The numbers that follow are not calculations or measurements: all are machine-learned estimates of what the specified method would give. Some random noise has been added.

Modelling a complex of carbon on the germanium site and nickel at an interstitial site (C_{Ge}–Ni_{i}) in zinc-blende SiGe (alloy in an ordered configuration) with ML-predicted hybrid DFT (HSE06), one finds that the association energy for neutral defects (isolated defects minus complex) is about 0.3 eV.
The ML-predicted hybrid DFT (HSE06) prediction for the association energy for neutral pair from neutral constituents (isolated defects minus complex) of a Cu–Cr defect pair (Cu(i)–Cr(Si)) in diamond cubic Si is 2.63 eV.
Next is the O(Si)-Cu(i) associate in zinc-blende SiGe (an ordered alloy), where ML-predicted hybrid DFT (HSE06) puts the binding energy for neutral pair from neutral constituents (energy released on pairing) at 2.2 eV.
For reference, the ML-predicted hybrid DFT (HSE06) binding energy of the added interstitial for one vanadium atom in an interstitial position trapped by a complex of one vacancy and one As on adjoining lattice sites in diamond cubic silicon (remark: all defects neutral) is 3.34 eV.
System: α-Ge containing the Fe_i defect attached to the SbV complex (remark: all defects neutral); functional: ML-predicted hybrid DFT (HSE06); binding energy of the added interstitial: 3.5 eV.
The ML-predicted hybrid DFT (HSE06) binding energy (positive if they attract) (between neutral defects) for a complex of substitutional In and interstitial Cl in α-Ge is about 0.70 eV.
In this work, the binding energy (positive if they attract) (between neutral defects) for Li on Si's site next to interstitial vanadium in zinc-blende SiGe (F-43m, an ordered alloy) at the ML-predicted hybrid DFT (HSE06) level is 2.2 eV.
According to ML-predicted hybrid DFT (HSE06), the interstitial detachment energy (cost of moving the added interstitial far from the cluster, all species neutral) for an interstitial Ti atom added to the vacancy-dopant cluster P4V in Si-I equals 2.2 eV.
With the ML-predicted hybrid DFT (HSE06) functional, the stepwise interstitial binding energy for one N atom in an interstitial position attached to a complex of one vacancy and two Al on adjoining lattice sites in diamond-cubic Ge (#227) (remark: all defects neutral) works out to 5.00 eV.
ML-predicted hybrid DFT (HSE06) puts the binding energy (positive if they attract) (between neutral defects) for a Mn–Sn defect pair (Mn_Ge–Sn_Ge) in diamond-cubic germanium (Fd-3m, cubic) at 0.45 eV.
